crystal & space group & system & theory & remark & trap level Et − Ev (+/0) [eV] \\
\hline
CuN2P & I-42d & Li interstitial (Li(i)) & ML-r2SCAN with HSE06 band edges & further charges may be stable & 3.2 \\
NaO3Ta & R-3c & antisite Ta on the Na sublattice (Ta(Na)) & ML-r2SCAN with HSE06 band edges & further charges may be stable & 4.3 \\
B6Ba7O18Pb & R-3 & Si-for-B substitution (Si(B)) & ML-r2SCAN with HSE06 band edges & further charges may be stable & 2.7 \\
BN & P63/mmc & Co-for-B substitution (Co(B)) & ML-r²SCAN & further charges may be stable & 1.1 \\
C2O6SrZn & R-3 & O vacancy (V(O)) & ML-r2SCAN with HSE06 band edges & further charges may be stable & 2.4 \\
Ag2In2Te3S & C2 & Se on Te's site & ML-HSE06 & further charges may be stable & 0.0 \\
Au2CaO4 & I41/a & H interstitial (H(i)) & ML-HSE06 & further charges may be stable & 2.4 \\
Br3CdCs & P63/mmc & Se-for-Br substitution (Se(Br)) & ML-HSE06 & further charges may be stable & 1.4 \\